CaScCuGa (space group F-43m) by ML-r²SCAN → optical dielectric constant (real part, 633 nm) 1
Ni<sub>4</sub>Pd<sub>2</sub>Y<sub>7</sub> (space group C2/m) by ML-r²SCAN → optical dielectric constant (real part, 633 nm) -4
TaPd<sub>8</sub> (space group I4/mmm) by ML-r²SCAN → optical dielectric constant (real part, 633 nm) -1
SrMoGa<sub>2</sub>Cu (space group Imm2) by ML-r²SCAN → optical dielectric constant (real part, 633 nm) 2
MoRh<sub>4</sub>Pt (space group Cmmm) by ML-r²SCAN → optical dielectric constant (real part, 633 nm) -25
TaFeCu<sub>6</sub>Ag<sub>2</sub>Rh<sub>6</sub> (space group P-6m2) by ML-r²SCAN → optical dielectric constant (real part, 633 nm) -6
Ba<sub>15</sub>La<sub>5</sub>MgZn<sub>3</sub>Ag<sub>8</sub> (space group Immm) by ML-r²SCAN → optical dielectric constant (real part, 633 nm) -5
Ga<sub>2</sub>MgAu (space group Amm2) by ML-r²SCAN → optical dielectric constant (real part, 633 nm) -10
Zr<sub>2</sub>RhIr<sub>4</sub>B<sub>4</sub> (space group Fmmm) by ML-r²SCAN → optical dielectric constant (real part, 633 nm) 8
V<sub>12</sub>As<sub>7</sub> (space group P-6) by ML-r²SCAN → optical dielectric constant (real part, 633 nm) 0
Zr<sub>2</sub>CoAu (space group P4/mmm) by ML-r²SCAN → optical dielectric constant (real part, 633 nm) -2
HfCuNi<sub>7</sub>Sn<sub>7</sub> (space group I-4) by ML-r²SCAN → optical dielectric constant (real part, 633 nm) 1
Mn8Co3Cu3Pt4 (space group C2/m) by ML-r²SCAN → optical dielectric constant (real part, 633 nm) 0
Pd2PtSb4 (space group C2/m) by ML-r²SCAN → optical dielectric constant (real part, 633 nm) -9
La<sub>3</sub>Al<sub>3</sub>Ga<sub>8</sub> (space group C2/m) by ML-r²SCAN → optical dielectric constant (real part, 633 nm) -8
PtHfFeCo (space group F-43m) by ML-r²SCAN → optical dielectric constant (real part, 633 nm) 5
CaCo<sub>2</sub>CuGe<sub>5</sub>Pt<sub>12</sub> (space group P-43m) by ML-r²SCAN → optical dielectric constant (real part, 633 nm) -1
PdSbAs<sub>4</sub> (space group C2/m) by ML-r2SCAN+rVV10 → optical dielectric constant (real part, 633 nm) 0
PtRh<sub>4</sub>Al<sub>3</sub> (space group Pmmm) by ML-r²SCAN → optical dielectric constant (real part, 633 nm) -2
Y<sub>3</sub>GaCu<sub>4</sub>O<sub>4</sub> (space group P-1) by ML-r²SCAN → optical dielectric constant (real part, 633 nm) 1
Ag<sub>8</sub>MoP<sub>3</sub>Se<sub>4</sub> (space group R-3m) by ML-r²SCAN → optical dielectric constant (real part, 633 nm) 10
Pd<sub>5</sub>In<sub>6</sub> (space group Immm) by ML-r²SCAN → optical dielectric constant (real part, 633 nm) -6
MgCo<sub>2</sub>N<sub>2</sub> (space group P-3m1) by ML-r²SCAN → optical dielectric constant (real part, 633 nm) 0
Au<sub>5</sub>GeSb<sub>4</sub> (space group I4/mmm) by ML-r²SCAN → optical dielectric constant (real part, 633 nm) -29